compound & space group & case & functional & remark & result \\
\hline
Sr$_{3}$O(TeO$_{3}$)$_{2}$ & P$\bar{1}$ & - & ML-r²SCAN & - & bulk modulus B 40.6 GPa \\
TaVGe & I4/mmm & (103) surface & ML-r²SCAN & - & work function φ 4.30 eV \\
Cd$_{0.8125}$Zn$_{0.1875}$Se/In$_{0.375}$Al$_{0.5}$Ga$_{0.125}$As heterojunction (substrate: InP(001)) & - & - & ML-HSE06 + SOC & this method failed a lab check & ΔE$_{c}$ (In$_{0.375}$Al$_{0.5}$Ga$_{0.125}$As relative to Zn$_{0.1875}$Cd$_{0.8125}$Se) 0.53 eV \\
Mn3SbTe3 & P63/m & - & ML-r2SCAN+rVV10 & - & predicted E$_{gap}$ 0.00 eV \\
BaZnO$_{2}$ (barium zinc oxide) & I$\bar{4}$2d & - & ML-r2SCANh & - & high-frequency dielectric constant 3.87 \\
Mn$_{6}$H$_{16}$Ni$_{2}$Te$_{2}$O$_{12}$ & P$\bar{1}$ & - & ML-r2SCAN+rVV10 & - & predicted E$_{gap}$ 1.40 eV \\
intermetallic ErMg$_{3}$Ni$_{8}$(11$\bar{2}$0) & R3m & - & ML-r²SCAN & - & work function φ 4.04 eV \\
a-Ag–Si–Sb–Se (5 at.% Ag, 15 at.% Si, 18 at.% Sb and 62 at.% Se) & - & - & ML-r²SCAN & a learned potential made the glass & static relative permittivity ε$_{r}$ 13.9 \\
intermetallic Cs$_{3}$Rb$_{2}$La$_{4}$ & Cm & - & ML-r²SCAN & - & electron-phonon resistivity at 300 K 117 uOhm cm \\
HgCd3Te4 & P2/m & temperature: 300 & ML-r2SCAN+rVV10 & - & r2SCAN-BTE orientationally averaged lattice thermal conductivity at 300 K in the isotopically pure limit 0.79 W m-1 K-1 \\
CrSb (0001) covered by MgWO$_{4}$ (010), fit 3 & - & - & ML-r2SCAN+rVV10 & this method failed a lab check & work of separation (WoS) 1.35 J/m^2 \\
Sr (001) coating on Ca-terminated orthorhombic perovskite-structured CaSnO$_{3}$ (010) & - & - & ML-r2SCAN+rVV10 & this method failed a lab check & interfacial cleavage energy 1.14 J/m^2 \\
PdGe$_{5}$O$_{12}$(101) & Pm & - & ML-r²SCAN & - & surface energy σ 1.32 J/m^2 \\
TlAl$_{3}$(BO$_{3}$)$_{4}$ & C2/c & - & ML-r2SCAN+rVV10 & - & effective mass of a hole (m*$_{h}$) 5.0 mₑ \\
CaNpPb$_{3}$O$_{7}$ (calcium neptunium lead oxide) & P4$_{2}$/m & - & ML-r²SCAN & - & electron band mass 10.0 mₑ \\
CaCu$_{2}$O$_{4}$ (calcium copper oxide) & Pmna & - & ML-r2SCANh & - & high-frequency dielectric constant 5.54 \\
SiO$_{2}$ (001) (P4$_{1}$2$_{1}$2) contacted by Hf$_{3}$AlN (001) & - & - & ML-r2SCAN+rVV10 with HSE06 band edges & this method failed a lab check & φ$_{Bn}$ 2.49 eV \\
Zn$_{0.8125}$Mg$_{0.1875}$O/In$_{0.125}$Al$_{0.25}$Ga$_{0.625}$N heterojunction (substrate: GaN(0001)) & - & - & ML-HSE06 + SOC & this method failed a lab check & ΔE$_{v}$ (Mg$_{0.1875}$Zn$_{0.8125}$O relative to In$_{0.125}$Al$_{0.25}$Ga$_{0.625}$N) -0.03 eV \\
LuTaO$_{4}$ (010) contacted by Ta$_{5}$B$_{6}$ (111) & - & - & ML-r2SCAN+rVV10 with HSE06 band edges & this method failed a lab check & φ$_{Bn}$ 0.97 eV \\
BaAgNbSe$_{4}$ (barium silver niobium selenide) & P2$_{1}$/m & - & ML-r2SCAN+rVV10 & - & predicted E$_{gap}$ 1.54 eV \\
BiB2O4F & P32 & S on F's site, in the growth that favours it most & ML-r2SCAN with HSE06 band edges & further charges may be stable & midgap formation energy 2.14 eV \\
intermetallic Mg$_{5}$IrAg$_{4}$ & P4/mmm & - & ML-r²SCAN & - & predicted E$_{gap}$ 0.00 eV \\
C5H5CuN5O3 & P-1 & - & ML-r2SCAN+rVV10 & - & shear modulus 9.8 GPa \\
β-Ga$_{1.75}$In$_{0.25}$O$_{3}$/β-In$_{0.5}$Al$_{0.5}$GaO$_{3}$ heterojunction (substrate: β-Al$_{0.75}$In$_{0.25}$GaO$_{3}$(001)) & - & - & an ML model of a dielectric-dependent hybrid + SOC & this method failed a lab check & ΔE$_{c}$ (β-Al$_{0.5}$In$_{0.5}$GaO$_{3}$ relative to β-In$_{0.25}$Ga$_{1.75}$O$_{3}$) 0.13 eV \\
chalcopyrite MgGeP$_{2}$ & - & Mg_Ge–Ge_Mg double antisite, charge: 0 & ML-r2SCAN+rVV10 & - & site-exchange energy for two neighboring atoms 1.64 eV \\
C$_{9}$H$_{8}$Br$_{2}$O$_{3}$(102) & P2$_{1}$ & from the bulk band edges & ML-r2SCAN+U & - & IP 6.03 eV \\
AlP$_{0.4375}$As$_{0.5625}$/MgSe$_{0.1875}$S$_{0.8125}$ heterojunction (substrate: In$_{0.125}$Ga$_{0.875}$As(001)) & - & - & ML-HSE06 + SOC & this method failed a lab check & ΔE$_{c}$ (MgS$_{0.8125}$Se$_{0.1875}$ relative to AlAs$_{0.5625}$P$_{0.4375}$) 0.42 eV \\
a-Si–Sb–Te–Se (21 at.% Si, 16 at.% Sb, 53 at.% Te and 10 at.% Se) & - & - & an ML model of a learned potential & - & mass per unit volume 4.68 g/cm^3 \\
SrN$_{2}$O$_{6}$ (100) contacted by ZrB$_{2}$ (10$\bar{1}$1) & - & - & ML-r2SCAN+rVV10 with HSE06 band edges & this method failed a lab check & φ$_{Bn}$ 1.13 eV \\
AlGaN$_{2}$ (10$\bar{1}$0)/Ca$_{5}$Au$_{3}$ interface & - & - & ML-r²SCAN & - & energy per unit interface area 0.52 J/m^2 \\
Bi3Sb & R3m & (10-14) surface & ML-r2SCAN+D4 & - & surface energy σ 0.41 J/m^2 \\
ordered Hf$_{0.75}$Ti$_{0.25}$C & R$\bar{3}$m & neutral vacancy on the C sublattice (VC), C-rich & ML-r²SCAN & - & E$_{form}$ 0.85 eV \\